Compound & Space group & Method & Result \\
\hline
AlAs0.625Sb0.375/AlAs0.25Sb0.75 on GaSb(001) & - & ML-HSE06 + spin-orbit coupling & predicted first layer's gap 1.17 eV \\
Tl2MnF5 & P63/mmc & ML-r2SCAN+U & elastic constant (C33) 65 GPa \\
orthorhombic SrLa2Pd4P4 & #47 & ML-DFT-r2SCAN & lowest plasmon 14.2 eV \\
SrMg3GeN4 & I41/a & ML-r2SCAN shifted to the HSE06 gap & refractive index at 589 nm (along c) 2.25 \\
monoclinic YSc6GaSO11 & #11 & ML-r2SCAN + spin-orbit coupling & valence spin splitting 0.00 meV \\
monoclinic Ni2Pt2Cu3 & #12 & ML-DFT-r2SCAN & cohesive energy 4.69 eV/atom \\
SrBi2Ta2O9(100)/B4C(010) interface & - & ML-r2SCAN+rVV10 with HSE06 band edges & conduction offset (film less substrate) -1.68 eV \\
orthorhombic F2PdGe & #38 & ML-DFT-r2SCAN & cohesive energy 3.94 eV/atom \\
monoclinic Ba2LaGaO5 & #14 & ML-r2SCAN+U & hole density of states mass 8.1 m_e \\
orthorhombic Zr4ZnCu3 & #25 & ML-DFT-r2SCAN & states at Fermi level 0.87 per eV per atom \\
YNiBi(100)/tetragonal PbTiO3(100) & - & ML-r2SCAN+rVV10 & interface dipole 0.19 eV \\
tetragonal Hf2Nb2Rh & #139 & ML-DFT-r2SCAN & elastic constant (C11) 239 GPa \\